Learned estimates of DFT results for materials that may not exist

formula; symmetry; case; method; remark; result
In₀.₁₈₇₅Al₀.₅₆₂₅Ga₀.₂₅P/GaAs grown on Si₀.₃₇₅Ge₀.₆₂₅(001); -; -; ML-HSE06 + spin-orbit coupling; this method failed a lab check; electron barrier from In₀.₁₈₇₅Al₀.₅₆₂₅Ga₀.₂₅P into GaAs 0.09 eV
KSbTe₂(101̄1); R3̄m; -; ML-r²SCAN+rVV10; -; surface energy 0.34 J/m^2
P63mc CdS(10-10) on F-43m BeS(110); -; -; ML-r²SCAN+rVV10; this method failed a lab check; work of separation 0.31 J/m^2
TiAgAl₂; P4/mmm; -; ML-r²SCAN; -; compression modulus 117 GPa
Ca₄AgSn₃; P4/mmm; -; ML-r²SCAN; -; intraband plasma frequency 4.57 eV
SrFeTi₄O₁₀; I4₁md; -; ML-r²SCAN+U; without LO-TO splitting; highest Γ-point phonon frequency 834 cm⁻¹
Ca₂Y₂O₅; Ima2; neutral V_Y, Y-rich; ML-r²SCAN; -; ΔEf 12.21 eV
Ag₂HgBr₄; R3̄; -; ML-r²SCAN+rVV10; without LO-TO splitting; highest Γ-point phonon frequency 175 cm⁻¹
amorphous HfO₂ with an AuV metal gate; -; -; ML-r²SCAN; "a learned potential made the glass; this method failed a lab check"; effective workfunction Φ_eff 4.13 eV
HfAlC₂(011); Pnma; -; ML-r²SCAN; -; E_vac − EF 3.68 eV
Nd₉Sc₁₅Fe₂Co; Pmmm; neutral V_Nd, Nd-rich; ML-r²SCAN; -; ΔEf 1.53 eV
La₃AsO₇; Cmcm; pair of La_As and As_La antisite defects, charge: 0; ML-r²SCAN; -; formation energy of a close antisite pair 3.31 eV
amorphous Ti0.8Ta0.2O2.1 on 4H-SiC; -; -; ML-r²SCAN with hybrid band edges; "a learned potential made the glass; this method failed a lab check"; electron barrier height -0.26 eV
TiPdGe on Ge(111); -; -; ML-r²SCAN with HSE06 band edges; this method failed a lab check; Schottky barrier to the conduction band 0.56 eV
Na4As2O8·4H2O; P21/c; -; ML-r²SCAN; -; electron effective mass m* 1.06 m0
orthorhombic RuSb₂(110)/cubic HfO₂(111); -; -; ML-r²SCAN+rVV10 with HSE06 band edges; -; hole barrier from RuSb₂ into HfO₂ 3.02 eV
amorphous Fe52Y36B12; -; -; ML-r²SCAN; a learned potential made the glass; formation energy relative to the pure elements 0.08 eV/atom
TlBiScO₂; Cmcm; -; ML-r²SCAN; -; intraband plasma frequency 4.95 eV
Rb₂Si₂Te₅; C2/c; -; ML-r²SCAN+rVV10; -; hole effective mass mp* 1.75 m0
Ag₂Ga₂Te₃Se; C2; Mn_Ga; ML-r²SCAN+rVV10 with HSE06 band edges; further charges may be stable; ε(0/-1) − Ev 0.19 eV
CsAgZrSeS₂; P2₁/m; -; ML-r²SCAN; -; electronic dielectric permittivity εel (r2SCAN meta-GGA) 6.49
S₀.₄₉Ag₀.₄As₀.₁₁ glass; -; -; ML-r²SCAN; a learned potential made the glass; ε(0) 15.6
K₅Li₅Be₅I₈F₁₂; P6₃; -; ML-r²SCAN; -; electron effective mass m* 0.59 m0
amorphous ZrO₂ with a Zn₃Pt metal gate; -; -; ML-r²SCAN; "a learned potential made the glass; this method failed a lab check"; effective workfunction Φ_eff 3.94 eV